Machine-learning estimates for real and hypothetical materials (not first-principles results).

Ga2SbP (I-42d), silicon on the gallium site by an ML model of the study of a defect (r2SCAN, against HSE06's band edges) (remark: further charges may be stable) => defect formation enthalpy at mid-gap EF under the growth conditions most favourable to the defect 0.82 eV
BeCN2 (Pca21), carbon antisite on the beryllium site, under the most favorable growth conditions for the defect by ML-r2SCAN with HSE06 band edges (remark: further charges may be stable) => energy of defect formation with the Fermi level at the gap centre 3.42 eV
Bi2(SeO3)3 (bismuth selenite) (P21/c), nitrogen on the oxygen site, under the most favorable growth conditions for the defect by ML-r2SCAN with HSE06 band edges (remark: further charges may be stable) => energy of defect formation with the Fermi level at the gap centre 3.14 eV
C8H16 (P21/c), carbon interstitial, under the most favorable growth conditions for the defect by ML-r2SCAN with HSE06 band edges (remark: further charges may be stable) => energy of defect formation with the Fermi level at the gap centre 4.02 eV